Crystal, Space group, Case, Method, Remark, Result
CuO3Sn2, No. 6, -, ML-HSE06, -, estimated band gap 0.00 eV
melt-quenched amorphous As42Ga13S23Te22, -, -, ML-HSE06, a learned potential made the glass, estimated Eg (without band tails) 1.69 eV
melt-quenched amorphous 52.7La2O3-47.3TiO2 (mol%), -, -, ML-r2SCAN with HSE06's shift, a learned potential made the glass; this method failed a lab check, estimated E_Tauc 4.70 eV
Pm-3m ScRh3 (111)/Pnnm CaBr2 (110) interface, -, -, ML-r2SCAN+rVV10 with HSE06 band edges, this method failed a lab check, barrier height ΦBn 2.40 eV
Ac4GeS3, No. 139, -, ML-r2SCAN, -, bulk modulus B 69 GPa
Au4IrSc5, No. 187, -, ML-r2SCAN, -, modulus of rigidity (G) 35.1 GPa
CaHgSnTe3, P21/m, -, ML-HSE06, -, estimated band gap 1.04 eV
P21/c BaO2H2 (001)/R-3c Al2O3 (0001) heterojunction, -, -, ML-r2SCAN+rVV10 with HSE06 band edges, -, hole barrier from BaO2H2 into Al2O3 -0.16 eV
Al2ClISe2, No. 8, -, ML-r2SCAN+rVV10, -, estimated band gap 2.70 eV
P4/nmm WO3 (001) grown on Ia-3 In2O3 (100), -, -, ML-r2SCAN+rVV10, this method failed a lab check, work per unit area to separate the interface into two free surfaces 1.09 J/m^2
In0.125Ga0.875As0.8125P0.1875/AlP0.375Sb0.625 on In0.555Ga0.445As(001), -, -, ML-HSE06+SOC, this method failed a lab check, electron barrier from In0.125Ga0.875As0.8125P0.1875 into AlP0.375Sb0.625 0.52 eV
PRhSe, No. 198, "F at the Se position (FSe), Δμ at the growth limit of lowest defect ΔHf", ML-r2SCAN with HSE06 band edges, further charges may be stable, defect formation energy at mid-gap 1.85 eV